Learned estimates of DFT results for known or invented materials

| Formula | Space group | Method | ε$_{s}$ |
|---|---|---|---|
| CoBi$_{3}$O$_{6}$ | Cmc2$_{1}$, No. 36 | ML-PBE0 | 41.6 |
| InHfTaO6 | P21/c | ML-HSE06 | 23.6 |
| double perovskite RuLa$_{2}$NaO$_{6}$ | - | ML-r2SCAN and HSE06 | 20.9 |
| Sr2TeO5 | Cmc21 | ML-r²SCAN | 12.0 |
| Sr2Zr3Cd4Mo3O18 | P4mm | ML-r2SCAN+U and HSE06 | 40.1 |
| Cs2ScSiB2Se3S7 | P21/c | ML-r2SCAN and r2SCAN+rVV10 | 6.6 |
| Al$_{2}$MgTeSeS$_{2}$ | Fdd2, No. 43 | ML-r2SCAN and r2SCAN+rVV10 | 7.5 |
| PdAgSbS$_{3}$ | P2$_{1}$2$_{1}$2$_{1}$, No. 19 | ML-r2SCAN and r2SCAN+rVV10 | 16.8 |
| SnRa$_{2}$O$_{2}$S$_{2}$ | C2/m, No. 12 | ML-r²SCAN | 14.6 |
| Cr$_{2}$Sr$_{2}$OS$_{2}$F$_{2}$ | I4/mmm, No. 139 | ML-r2SCAN+U and HSE06 | 13.7 |
| Cu2NiO3 | Pmmn | ML-r2SCAN+U and HSE06 | 10.7 |
| CuYSrSe$_{2}$S | Cmcm, No. 63 | ML-r2SCAN and r2SCAN+rVV10 | 14.1 |
| LaHfF7 | P21 | ML-r²SCAN | 7.6 |
| Y$_{2}$SnSe$_{4}$ | I$\bar{4}$2d, No. 122 | ML-r2SCAN+rVV10 | 48.4 |
| trigonal lithium potassium sulphate | - | ML-r²SCAN | 5.43 |
| TiSnO$_{4}$ | C2/c, No. 15 | ML-r²SCAN | 26.2 |